# Estimates from a network trained on simulations for possibly hypothetical materials (not calculations)

the Sb$_2$Te(0001) [P-3m1]/Y$_2$GeO$_5$(20-1) [C2/c] interface was studied in ML-r2SCAN+rVV10 with HSE06 band edges (remark: this method failed a lab check), where its n-type SBH equals 2.32 eV.
AsN$_3$Zn$_2$ (space group Cmc2$_1$, no. 36) was studied in ML-HSEsol, where its ion-clamped dielectric constant equals 5.20.